Estimates for ideal, clean interfaces

Task: estimate the ML-estimated r2SCAN+rVV10 result for a film of K$_{2}$PdCl$_{6}$ (111) [Fm$\bar{3}$m] on Ac$_{2}$O$_{3}$ (0001) [P$\bar{3}$m1].
Answer: W$_{sep}$ 1.9 J/m2

Q: What does ML-estimated r2SCAN+rVV10 give for a film of ScPd$_{3}$ (110) [Pm$\bar{3}$m] on Co$_{2}$B (110) [I4/mcm]?
A: The W$_{sep}$ is 3.4 J/m2.

Task: estimate the ML-estimated r2SCAN+rVV10 result for a film of FePt (101) [P4/mmm] on BaO (100) [Fm$\bar{3}$m] (remark: this method failed a lab check: work of separation).
Answer: W$_{sep}$ 0.7 J/m2

Q: What does ML-estimated r2SCAN+rVV10 give for Pm-3m PrMg(100) on P-3m1 CaMg2Bi2(0001) (remark: this method failed a lab check: work of separation)?
A: The W$_{sep}$ is 1.3 J/m2.

Task: estimate the ML-estimated r2SCAN+rVV10 result for a film of YB$_{6}$ (110) [Pm$\bar{3}$m] on RuSi (110) [P2$_{1}$3] (remark: this method failed a lab check: work of separation).
Answer: W$_{sep}$ 3 J/m2

Q: What does ML-estimated r2SCAN+rVV10 give for a film of Pd$_{2}$Si (10$\bar{1}$0) [P$\bar{6}$2m] on Pt (111) [Fm$\bar{3}$m]?
A: The W$_{sep}$ is 3.9 J/m2.

Q: What does ML-estimated r2SCAN+rVV10 give for a film of Nb$_{6}$C$_{5}$ (110) [C2/m] on Pd$_{7}$Se$_{4}$ (010) [P2$_{1}$2$_{1}$2]?
A: The W$_{sep}$ is 3.4 J/m2.

Task: estimate the ML-estimated r2SCAN+rVV10 result for a film of V$_{2}$O$_{5}$ (001) [P2$_{1}$/m] on Ga$_{2}$O$_{3}$ (100) [C2/m].
Answer: W$_{sep}$ 0.2 J/m2

Task: estimate the ML-estimated r2SCAN+rVV10 result for AgMg (110) on HfC (001) (remark: this method has passed no lab check, and failed one on pairs that react).
Answer: W$_{sep}$ 1.7 J/m2

Q: What does ML-estimated r2SCAN+rVV10 give for a film of ThRh$_{3}$ (100) [Pm$\bar{3}$m] on PbS (100) [Fm$\bar{3}$m] (remark: this method failed a lab check: work of separation)?
A: The W$_{sep}$ is 3.1 J/m2.

Q: What does ML-estimated r2SCAN+rVV10 give for Pd (111) on ReB$_{2}$ (10$\bar{1}$0) (remark: this method has passed no lab check, and failed one on pairs that react)?
A: The W$_{sep}$ is 4.6 J/m2.

Q: What does ML-estimated r2SCAN+rVV10 give for a film of ThRh$_{3}$ (111) [Pm$\bar{3}$m] on NaBr (100) [Fm$\bar{3}$m] (remark: this method failed a lab check: work of separation)?
A: The W$_{sep}$ is 0.6 J/m2.